compound, symmetry, system, functional, remark, result
cubic FeRh(110)/trigonal La2O3(01-11) interface, -, -, ML-r2SCAN+rVV10 with HSE06 band edges, this method failed a lab check, n-type SBH 2.11 eV
orthorhombic BaCl2(001) grown on cubic CdS(110), -, -, ML-r2SCAN+rVV10 with HSE06 band edges, -, valence band discontinuity ΔE_v (positive if higher in BaCl2) -1.51 eV
Rh(001) on C(110) (diamond structure), -, -, ML-r2SCAN+rVV10, this method failed a lab check, interface separation energy 5.36 J/m2
amorphous Ge0.9In0.1O1.95 on top of GaSb, -, -, ML-r2SCAN with hybrid band edges, a learned potential made the glass; this method failed a lab check, CBO (Ge0.9In0.1O1.95 relative to GaSb) 0.71 eV
NaLiSc2Te4, R-3m, -, ML-r2SCAN+rVV10, -, m_h 0.48 m0
"junction between SrHfxSn1−xO3 (x = 0.75) and LaLuO3, coherently strained to (001)-oriented YGa0.25Lu0.75O3", -, -, an ML model of a dielectric-dependent hybrid + SOC, this method failed a lab check, valence band discontinuity ΔE_v (positive if higher in SrHf0.75Sn0.25O3) -1.01 eV
Ba2SiO4 (dibarium silicate), No. 14, -, ML-HSE, -, ε_s 15.9
TcH21C22Se6O2, No. 2, -, ML-r2SCAN+rVV10, -, m_h 6.8 m0
"junction between InxGa1−xAs (x = 0.5) and In0.1875Al0.0625Ga0.75As, coherently strained to (001)-oriented GaAs", -, -, ML-HSE06 + SOC, this method failed a lab check, valence band discontinuity ΔE_v (positive if higher in In0.5Ga0.5As) 0.13 eV
PbIn2S4, No. 12, (3 1 -1)-oriented surface, ML-r2SCAN+rVV10, -, surface energy γ 0.43 J/m2
TlBiTeSe, P1, -, ML-r2SCAN+rVV10, -, elastic shear modulus 14.5 GPa
Ca12CoMn3Zr16O48, No. 1, -, ML-r²SCAN, -, E_f -3.39 eV/atom
crystalline Nb3YN4 on amorphous Al2O3 with 7 O/nm² between them, -, -, ML-r²SCAN, a learned potential made the glass; this method failed a lab check, "Φ_m,eff 5.16 eV"
Pd3Sb, No. 194, (10-12)-oriented surface, ML-r2SCAN+rVV10, -, E_vac − E_F 4.71 eV
Ce(001)–rock salt-type NaCl(110) interface, -, -, ML-r2SCAN+rVV10, this method failed a lab check, interface separation energy 0.58 J/m2
melt-quenched amorphous As46Ga6Te48, -, -, ML-r2SCAN+D3, a learned potential made the glass, predicted bandgap energy with band tails omitted 1.04 eV
Hf4SAs3, No. 139, -, ML-r²SCAN, -, elastic shear modulus 62 GPa
melt-quenched amorphous Ge5Se58Si37, -, -, an ML model of a learned potential, -, ρ 3.22 g/cc
VNi2Ga/GaSb(110) stack, -, -, ML-r2SCAN with HSE06 band edges, this method failed a lab check, n-type SBH 0.21 eV
CaAg/InP(001) stack, -, -, ML-r2SCAN with HSE06 band edges, this method failed a lab check, n-type SBH -0.07 eV
"junction between InxAl1−xN (x = 0.3125) and Mg0.25Cd0.0625Zn0.6875O, coherently strained to (10−10)-oriented Al0.25Ga0.75N", -, -, ML-HSE06 + SOC, this method failed a lab check, conduction band discontinuity ΔE_c (positive if higher in Mg0.25Cd0.0625Zn0.6875O) -0.01 eV
zinc-blende AlSb(110) grown on α-Ge3N4(10-10), -, -, ML-r2SCAN+rVV10 with HSE06 band edges, -, valence band discontinuity ΔE_v (positive if higher in AlSb) 1.51 eV
ZrC(100) contact to monolayer BiOI, -, -, ML-r2SCAN+rVV10, -, rigid work of separation 0.38 J/m2
Hf2BSb2, No. 166, -, ML-r2SCAN+rVV10, -, E_f -0.62 eV/atom